A machine-learned model estimated all of the following values to approximate the stated functional; they are not calculations or measurements. Some random noise has been added.

For a single Br atom replacing Se and an extra Sc atom between lattice sites in adjacent positions in the WSe2 (P63/mmc) lattice (remark: all defects neutral), the binding energy at the ML-estimated HSE06 level of theory is 0.1 eV.
The ML-estimated HSE06 value of the binding energy (energy released when two neutral defects form a neutral pair) for Bi occupying one S site paired with the Te_S substitutional defect at nearest-neighbour distance in monolayer MoS2 is about 0.40 eV.
For the nearest-neighbour configuration of a single Mn interstitial and one Bi atom in place of a host O atom in fluorite CeO2, we find the ML-estimated HSE06 pair binding strength (energy by which the neutral pair lies below its separate neutral constituents) to be about 1.9 eV.
The ML-estimated HSE06 prediction for the pair binding energy of BAs (F-43m) containing the B monovacancy and substitutional Br on the As site as nearest neighbours (remark: all defects neutral) is 3.0 eV.
ML-estimated HSE06 pair binding strength (energy by which the neutral pair lies below its separate neutral constituents) for interstitial B adjacent to the F_O substitutional defect in litharge-type SnO: about -0.55 eV.
For a single B interstitial directly beside an interstitial Zr atom in zinc-blende InP, we find the ML-estimated HSE06 neutral complex binding energy to be about 1.99 eV.
At the ML-estimated HSE06 level, the pairwise binding energy for a pair of adjacent defects in fluorite CeO2 comprising the O vacancy and Au substituting for Ce (remark: all defects neutral) is about 3.4 eV.
When the V_Te defect immediately neighbouring one Bi atom in place of a host Zn atom in zinc-blende ZnTe is treated with ML-estimated HSE06, the pair stabilization energy (energy saved by combining two neutral defects into a neutral complex) is about 2.2 eV.
The ML-estimated HSE06 value of the neutral binding energy (referenced to the two isolated neutral defects, positive if pairing is favoured) for the nearest-neighbour pair of the Li_Sn substitutional defect and the V_O defect in SnO (P4/nmm) is 2.0 eV.
The ML-estimated HSE06 value of the pair stabilization energy (energy saved by combining two neutral defects into a neutral complex) for an extra Nb atom between lattice sites and H on the O sublattice in adjacent positions in the orthorhombic Si2N2O lattice is about 3.1 eV.
Within the ML-estimated HSE06 approximation, the defect-pair binding energy for a single Fe interstitial immediately neighbouring substitutional Y on the La site in hexagonal La2O3 (remark: all defects neutral) takes the value about 0.95 eV.
Going by ML-estimated HSE06, the binding energy (separated minus paired, all defects neutral) for an extra Hf atom on the monolayer with one Zn atom in place of a host Mo atom as its nearest neighbour in monolayer MoSe2 should be about 4.4 eV.
